Machine-learning estimates for possibly hypothetical materials:

[ML-r2SCAN meta-GGA] Mn2NbIn (P4/mmm): interband ε2 (0.75 eV) = 30.2